# Machine-learning estimates

BaCaFeSb2PtO12 (space group C2/m) / ML-DFT-HSE06 / estimated band gap 1.4 eV
amorphous Cr72Zr28 oxynitride with 39% N / ML-r2SCAN with HSE06's shift (remark: a learned potential made the glass; this method failed a lab check) / estimated band gap energy by the Tauc method 3.1 eV
film of Y3Ca on hafnium oxide, with 7 O/nm² at the interface / ML-DFT-r2SCAN (remark: a learned potential made the glass; this method failed a lab check) / WF_eff 3.3 eV
Ga4ZnSb4S (space group R3m) / ML-r2SCAN, quasi-harmonic to first order / mean linear thermal expansion coefficient at room temperature from r2SCAN 8 ×10⁻⁶ K⁻¹
Bi4Sn3In2La4 (space group P63/m) / ML-PBEsol with spin–orbit coupling / intrinsic resistivity at 300 K 78 μΩ·cm
BiSc6P2S3 (space group C2/m) / ML-r2SCAN+rVV10 / estimated band gap 0.0 eV
PaPb2K3S6 (space group C2/m) / ML-DFT-HSE06 / estimated band gap 2.7 eV
GeS2 (space group P42/nmc), Al on Ge's site / ML-DFT-HSE06 (remark: further charges may be stable) / ε(0/-) − Ev 0.6 eV
AuRhTaTi (space group I4/mmm) / ML-DFT-r2SCAN / modulus of elasticity in shear 71 GPa
AuCaV2N (space group Pmm2) / ML-DFT-r2SCAN / ωp 2.3 eV
Mg2V3Ga4O14 (space group I4/mmm) / an ML model of an optimally tuned hybrid with spin-orbit coupling / estimated band gap 3.1 eV
Cu16Ga9Mg3Hf2Y6 (space group P-31m) / ML-DFT-r2SCAN / ωp 3.3 eV